Learned estimates of DFT results for known or invented materials.

Task: estimate the ML-r2SCAN result for SnNb3(PO4)6 [R3].
Answer: average electron effective mass 4 m0

Q: What does ML-r²SCAN+rVV10 give for Li2PdCl6 [Fm-3m]?
A: The average electron effective mass is 0.8 m0.

Q: What does ML-r2SCAN give for La2MgAl2O7 [P42/nnm]?
A: The average electron effective mass is 0.7 m0.

Q: What does ML-r²SCAN+U give for Mn5Si3O12 [Pbam]?
A: The average electron effective mass is 12 m0.

Task: estimate the ML-r2SCAN result for Ba8Mg3Sn2W3O24 [P21/c].
Answer: average electron effective mass 1.9 m0

Q: What does ML-r2SCAN give for Te2H3I [P-3m1]?
A: The average electron effective mass is 0.3 m0.

Task: estimate the ML-r²SCAN+rVV10 result for C16H20O [P21].
Answer: average electron effective mass 6 m0

Task: estimate the ML-r2SCAN result for Ac4ZrGa2Ru2O13 [P21].
Answer: average electron effective mass 2.6 m0

Task: estimate the ML-r²SCAN+rVV10 result for Rb2ScSmS4 [P2/m].
Answer: average electron effective mass 0.7 m0

Q: What does ML-r²SCAN+U+rVV10 give for HfTiCl6 [C2/m]?
A: The average electron effective mass is 2.4 m0.

Q: What does ML-r2SCAN give for KNaSn2F6 [R3]?
A: The average electron effective mass is 1.2 m0.

Task: estimate the ML-r²SCAN+U result for orthorhombic Li3VF6.
Answer: average electron effective mass 45 m0

Task: estimate the ML-r2SCAN result for Cs2K3ReO6 [C2/m].
Answer: average electron effective mass 1.3 m0

Q: What does ML-r²SCAN+rVV10 give for Pr2B3Sb3Te4O20 [P31c]?
A: The average electron effective mass is 1.3 m0.

Q: What does ML-r²SCAN+rVV10 give for KYCd2S4 [R3m]?
A: The average electron effective mass is 0.3 m0.

Q: What does ML-r²SCAN+rVV10 give for In4SnTe7 [Pmn21]?
A: The average electron effective mass is 0.5 m0.

Q: What does ML-r²SCAN+U give for ZnVO3 [P-1]?
A: The average electron effective mass is 4 m0.

Task: estimate the ML-r²SCAN+rVV10 result for HfO(CO3) [P-6m2].
Answer: average electron effective mass 1.2 m0

Task: estimate the ML-r²SCAN+rVV10 result for ZrHTeBr [Pnma].
Answer: average electron effective mass 1.1 m0

Q: What does ML-r2SCAN give for Cs3CoO3 [Cmcm]?
A: The average electron effective mass is 10 m0.

Q: What does ML-r2SCAN give for RbBaB3O6 [P6322]?
A: The average electron effective mass is 0.6 m0.

Q: What does ML-r²SCAN+rVV10 give for AsS3 [P21/m]?
A: The average electron effective mass is 0.6 m0.

Task: estimate the ML-r²SCAN+U+rVV10 result for Rb2KBiCl6 [Pm].
Answer: average electron effective mass 1.2 m0

Q: What does ML-r2SCAN give for TiSn3O8 [I4/m]?
A: The average electron effective mass is 0.8 m0.